Surrogate-model predictions

formula & symmetry & case & theory & result \\
\hline
m-HfO2 & - & Li_Hf-S_O complex & ML-predicted HSE06 & fixed-charge binding energy for Li_Hf(-3) + S_O(+2) → Li_Hf–S_O(-1) 3.16 eV \\
4H-SiC & P63mc & extra Cr atom between lattice sites directly beside the As_Si substitutional defect & ML-HSE06 & pair binding energy for a Fermi level at the conduction band's bottom 0.72 eV \\